Machine-learning estimates, not calculations

crystal & functional & remark & separation work [J/m2] \\
\hline
V (100) covered by Pd13Te3 (100) & ML-predicted r²SCAN+rVV10 & - & 4.51 \\
Pnma Co2Si(100) on P63/mmc Be(10-10) & ML-predicted r²SCAN+rVV10 & - & 5.1 \\
Sr3BiN (110) covered by PdCu3 (110) & ML-predicted r²SCAN+rVV10 & this method failed a lab check: work of separation & 2 \\
MgAg (100) covered by In (101) & ML-predicted r²SCAN+rVV10 & - & 1.51 \\
Fm-3m PbS(100) on P213 ZrOS(100) & ML-predicted r²SCAN+rVV10 & - & 1.13 \\
HfSiO4 (100) covered by Ba2ZnN2 (110) & ML-predicted r²SCAN+rVV10 & - & 0.74 \\
Fm-3m Pt(100) on P42/mnm IrO2(101) & ML-predicted r²SCAN+rVV10 & - & 2.71 \\
Os (10-11) covered by SrAg5 (0001) & ML-predicted r²SCAN+rVV10 & - & 3.25 \\
ZnCN2 (110) covered by Tc (0001) & ML-predicted r²SCAN+rVV10 & this method failed a lab check: work of separation & 1.27 \\
In4Te3 (010) covered by hexagonal C (0001) & ML-predicted r²SCAN+rVV10 & this method failed a lab check: work of separation & 0.22 \\
Pnma ZrPtGe(001) on Fd-3m Si(100) & ML-predicted r²SCAN+rVV10 & this method failed a lab check: work of separation & 3 \\
4H SiC (0001)A covered by Tl (0001) & ML-predicted r²SCAN+rVV10 & this method failed a lab check: work of separation & 1.91 \\